Surrogate-model predictions

{"formula": "monoclinic HfO2", "case": "Y_Hf-Cr_i complex", "xc": "ML-predicted HSE06", "remark": "shallow levels aren't counted", "E_C − ε(-2/-3) [eV]": 0.02}
{"formula": "4H-SiC", "case": "Mg_Si-N_i complex", "xc": "ML-HSE06", "remark": "shallow levels aren't counted", "0/-1 level below the conduction band minimum [eV]": 1.87}
{"formula": "θ-Al2O3", "case": "substitutional B on the Al sublattice next to Sn in place of one Al atom", "xc": "surrogate HSE06", "Fermi-level-dependent binding energy at mid-gap [eV]": 0.2}